BaGeSe₈Si₂ (P3̄) by ML-r2SCAN+rVV10 → specific heat capacity at constant volume c_V (T = 298 K) 0.308 J/g·K
AsBaSbSn (I2₁2₁2₁) by ML-r2SCAN+rVV10 → specific heat capacity at constant volume c_V (T = 298 K) 0.214 J/g·K
BeTe₂Zn (Pnna) by ML-r2SCAN+rVV10 → specific heat capacity at constant volume c_V (T = 298 K) 0.273 J/g·K
AlCo₃CrEuRuSi₂ (P3₂21) by ML-r2SCAN meta-GGA → specific heat capacity at constant volume c_V (T = 298 K) 0.355 J/g·K
F₆KMnNa (P1̄) by ML-r2SCAN+U → specific heat capacity at constant volume c_V (T = 298 K) 0.804 J/g·K
F₇NbPb (P2₁/m) by ML-r2SCAN meta-GGA → specific heat capacity at constant volume c_V (T = 298 K) 0.434 J/g·K
Ce₂O₁₆Ti₃Zr₃ (P1) by ML-r2SCAN meta-GGA → specific heat capacity at constant volume c_V (T = 298 K) 0.484 J/g·K
BaCaMgSb₂ (Cmc2₁) by ML-r2SCAN+rVV10 → specific heat capacity at constant volume c_V (T = 298 K) 0.269 J/g·K
CsF₆FeNi (P3̄1c) by ML-r2SCAN+U → specific heat capacity at constant volume c_V (T = 298 K) 0.536 J/g·K
CsYMgTe3 (Cmcm) by ML-r2SCAN+rVV10 → specific heat capacity at constant volume c_V (T = 298 K) 0.231 J/g·K
Co₂Mn₅S₈ (Cm) by ML-r2SCAN meta-GGA → specific heat capacity at constant volume c_V (T = 298 K) 0.529 J/g·K
Bi₂MnO₆Ti (R3) by ML-r2SCAN meta-GGA → specific heat capacity at constant volume c_V (T = 298 K) 0.332 J/g·K
Mg6Se5S (C2/m) by ML-r2SCAN meta-GGA → specific heat capacity at constant volume c_V (T = 298 K) 0.487 J/g·K
Mg₂MoS₄ (P4₁22) by ML-r2SCAN+U → specific heat capacity at constant volume c_V (T = 298 K) 0.572 J/g·K
AlAu₂Zn₂ (P6₃/mmc) by ML-r2SCAN meta-GGA → specific heat capacity at constant volume c_V (T = 298 K) 0.215 J/g·K
Ti2ZnFeBi4O14 (P-1) by ML-r2SCAN meta-GGA → specific heat capacity at constant volume c_V (T = 298 K) 0.350 J/g·K
Gd₆O₁₂V (R3̄) by ML-r2SCAN meta-GGA → specific heat capacity at constant volume c_V (T = 298 K) 0.332 J/g·K
Ba₃O₉TiWZn (P6₃mc) by ML-r2SCAN meta-GGA → specific heat capacity at constant volume c_V (T = 298 K) 0.353 J/g·K
MgO₆SbV (P2₁2₁2₁) by ML-r2SCAN+U → specific heat capacity at constant volume c_V (T = 298 K) 0.557 J/g·K
LaRbSi₂ (Cmcm) by ML-r2SCAN meta-GGA → specific heat capacity at constant volume c_V (T = 298 K) 0.331 J/g·K
Bi₂Ca₃S₆ (C2/m) by ML-r2SCAN+rVV10 → specific heat capacity at constant volume c_V (T = 298 K) 0.352 J/g·K
Ca5In2Ge (I4/mcm) by ML-r2SCAN meta-GGA → specific heat capacity at constant volume c_V (T = 298 K) 0.387 J/g·K
F₆IrSn (C2/m) by ML-r2SCAN+rVV10 → specific heat capacity at constant volume c_V (T = 298 K) 0.393 J/g·K
Al₇Cu₇Hf₇PoRa (P3̄) by ML-r2SCAN meta-GGA → specific heat capacity at constant volume c_V (T = 298 K) 0.232 J/g·K